compound	symmetry	method	predicted band gap [eV]
tetragonal Rb3MgCl5	I4/mcm, no. 140	ML-HSE	5.93
rhombohedral Ba3GdIrO6	R-3c, no. 167	ML-HSE	3.41
KSr2TaO5	Immm	ML-HSE	4.94
rhombohedral K2Li2CaBi2	R-3m, no. 166	ML-HSE06+D3	0.92
orthorhombic Zn2InOF5	Cmmm, no. 65	ML-HSE	3.69
monoclinic Cs2Li6Ti2MnO11	C2/c, no. 15	ML-HSE	2.50
cubic Fr8CeAg3Pb4F24	Fm-3m, no. 225	ML-HSE	3.08
monoclinic Tl2Ge2O7	C2/m, no. 12	ML-HSE	2.12